Surrogate-model predictions

{"formula": "Fd-3m ScNi2(100) on Fm-3m Co2MnAl(111)", "xc": "ML-predicted r2SCAN+rVV10", "work of separation per unit area [J m⁻²]": 4.3}
{"formula": "monoclinic CuAl(10-1)/tetragonal CuAu(101) stack", "xc": "ML-predicted r2SCAN+rVV10", "work of separation per unit area [J m⁻²]": 2.8}
{"formula": "β-Mo2N(001)/cubic CsPbF3(100) stack", "xc": "ML-predicted r2SCAN+rVV10", "remark": "this method failed a lab check: work of separation", "work of separation per unit area [J m⁻²]": 1}
{"formula": "Td-TaIrTe4(001)/AlB2-type YSi2(10-10) stack", "xc": "ML-predicted r2SCAN+rVV10", "work of separation per unit area [J m⁻²]": 0.5}
{"formula": "Cd(0001) on Sn-ended CaSnO3(010) (orthorhombic perovskite structure)", "xc": "ML-predicted r2SCAN+rVV10", "remark": "this method failed a lab check: a work of adhesion's change between two substrates", "interface separation energy [J m⁻²]": 1}
{"formula": "Im-3m Ta(100) on I41/amd TiO2(112)", "xc": "ML-predicted r2SCAN+rVV10", "remark": "this method failed a lab check: work of separation", "work of separation per unit area [J m⁻²]": 2.3}
{"formula": "Pm-3m YAg(110) on Cmcm NiB(110)", "xc": "ML-predicted r2SCAN+rVV10", "work of separation per unit area [J m⁻²]": 3.5}
{"formula": "cubic PrB6(111)/hexagonal NiSb(10-10) stack", "xc": "ML-predicted r2SCAN+rVV10", "work of separation per unit area [J m⁻²]": 1}